Estimates for ideal, clean interfaces

According to ML-estimated r2SCAN+rVV10, the Cr(111) (Im-3m)/MoS₂(0001) (R3m) interface (remark: this method failed a lab check: work of separation) has a work of separation of 1.64 J/m².
According to ML-estimated r2SCAN+rVV10, Pm-3m PrCd(110) on Pm-3m TmTl(110) has a work of separation of 2.05 J/m².
According to ML-estimated r2SCAN+rVV10, the Co(111) (Fm-3m)/TiGe₂(010) (Fddd) interface has a work of separation of 3.33 J/m².
At the ML-estimated r2SCAN+rVV10 level, the TiC(100) (Fm-3m)/Ba₂SnO₄(001) (I4/mmm) interface (remark: this method failed a lab check: work of separation) shows a work of separation of 0.9 J/m².
At the ML-estimated r2SCAN+rVV10 level, the AgAlS₂(101) (I-42d)/CsF(100) (Fm-3m) interface shows a work of separation of 0.46 J/m².
At the ML-estimated r2SCAN+rVV10 level, the Cu₃Au(100) (Pm-3m)/ZnRh₂O₄(100) (Fd-3m) interface (remark: this method failed a lab check: work of separation) shows a work of separation of 2.46 J/m².
According to ML-estimated r2SCAN+rVV10, the Fe₃O₄(111) (Fd-3m)/Si(111) (Fd-3m) interface (remark: this method failed a lab check: work of separation) has a work of separation of 2.45 J/m².
At the ML-estimated r2SCAN+rVV10 level, the ZrRu(110) (Pm-3m)/BaNb₄O₆(001) (P4/mmm) interface shows a work of separation of 1.99 J/m².
According to ML-estimated r2SCAN+rVV10, the YbHg(110) (Pm-3m)/TiAl₃(112) (I4/mmm) interface has a work of separation of 2.22 J/m².
According to ML-estimated r2SCAN+rVV10, a film of Pd(111) on CuAl2-type Ta₂Si(112) (remark: this method has passed no lab check, and failed one on pairs that react) has a work of separation of 4.54 J/m².
According to ML-estimated r2SCAN+rVV10, Ru(0001) on Zr-ended SrZrO3(101) (orthorhombic perovskite structure) (remark: this method failed a lab check: a work of adhesion's change between two substrates) has a work of separation of 1.61 J/m².
At the ML-estimated r2SCAN+rVV10 level, Fm-3m Fe3Si(110) on Pm-3m YZn(110) shows a work of separation of 2.91 J/m².